Surrogate-model predictions for possibly hypothetical materials.

Within ML-r2SCAN meta-GGA, the crystalline Ti3MoN4–amorphous Al2O3 interface, with 4.5 interfacial O atoms per nm² (remark: a learned potential made the glass; this method failed a lab check) is found to have an effective work function of 5.43 eV.

The V_B× defect in GaBN2 (P21/c, monoclinic) (under boron-rich conditions) was studied in ML-r2SCAN meta-GGA, where its formation energy equals 7.10 eV.